Approximate values: calculated results with some random noise added.

For a Mg-for-Hf substitution next to a Mg-for-Hf substitution in o-HfO2 (Pca21) (remark: the host may rearrange around Mg_Hf(0)), the binding energy (Mg(Hf)′′ + Mg(Hf)^{×} → (Mg(Hf)–Mg(Hf))′′, positive if bound) expected from approximate r2SCAN is about 1.0 eV.
Approximate HSE06 with spin–orbit coupling n-SBH change for Al for Si in plane 4 (site 1, with 1 Ge and 3 Si as neighbours) at a contact of amorphous Ti0.50(Si,Ge)0.50 on Si0.5Ge0.5, sample 3: 0.73 eV.
Property: charge-state transition level (+3/+2) referenced to the VBM; system: a F-for-O substitution next to a C-for-O substitution in sapphire (Al2O3); approximate PBE0 value: about 3.17 eV.
This section concerns SiGe(110) covered by Zn, whose hole Schottky barrier in approximate r2SCAN with HSE06 band edges is 0.67 eV.
The binding energy (neutral defects, positive if bound) that approximate HSE06 assigns to As on Si's site next to O on C's site in 4H-SiC (P63mc) is 1.61 eV.
Within the approximate HSE06 approximation, the metastable charge-state transition level (+4/+3) under the CBM for a vacancy of O next to a vacancy of O in rhombohedral LaAlO3 (R-3c) takes the value 1.84 eV.
If you need the energy barrier for three-dimensional migration for interstitial vanadium diffusion in zinc blende ZnTe (q=0, unpaired electrons: 3) (remark: The search reached its limit of time before it had tried every likely hop, so a lower path is likelier than usual; In r2SCAN, at the highest saddle, a mostly filled level lies 0.31 eV above the host's conduction edge, so with that method's gap the defect may not hold this charge there; If the spin changes on the way, to 5 unpaired electrons, the barrier in r2SCAN could be as low as 0.73 eV; If the spin changes on the way, to 5 unpaired electrons, the barrier in HSE06 could be as low as 0.82 eV), approximate r2SCAN gives about 0.94 eV.
Q: What is the approximate HSE06 binding energy (C(Al)′′ + Ca(Al)′ → (C(Al)–Ca(Al))′′′, positive if bound) for a Ca-for-Al substitution next to a C-for-Al substitution in α-Al2O3 (remark: the host may rearrange around C_Al(-2))? A: 0.4 eV.
